Estimated by a model fitted to DFT

[ML-estimated HSE06] wurtzite AlN (P63mc), Mn on Al's site next to Nb on Al's site: binding energy (positive if they attract) (Mn_Al(-1) + Nb_Al(+1) → Mn_Al–Nb_Al(0)) = 0.99 eV
[ML-estimated HSE06] diamond cubic Si (Fd-3m), interstitial Na next to interstitial O: binding energy (positive if they attract) (between neutral defects) = 0.35 eV